Surrogate-model predictions

Formula, Method, Remark, Interface separation energy [J/m^2]
LaPd3(111) [Pm-3m] with a Pt2Ge3(100) [Pnma] overlayer, surrogate r²SCAN+rVV10, -, 2.6
HfB12(111) [Fm-3m] with an YAg(111) [Pm-3m] overlayer, surrogate r²SCAN+rVV10, -, 3.9
CuBSe2(101) [I-42d] with a CaZrO3(100) [Pnma] overlayer, surrogate r²SCAN+rVV10, -, 1.1
SbI3(10-11) [R-3] with a BN(100) [F-43m] overlayer, surrogate r²SCAN+rVV10, -, 0.4
ZrRh3(100) [Pm-3m] with an AlB2(10-12) [P6/mmm] overlayer, surrogate r²SCAN+rVV10, -, 4.9
Cs2P3(111) [Fmmm] with a MgH2(110) [P42/mnm] overlayer, surrogate r²SCAN+rVV10, -, 0.4
HgCdO2(100) [C2/m] with a MoP(10-11) [P-6m2] overlayer, surrogate r²SCAN+rVV10, this method failed a lab check: work of separation, 2.1
Cu3Al(021) [Pmmn] with an YGe(001) [Cmcm] overlayer, surrogate r²SCAN+rVV10, -, 2.1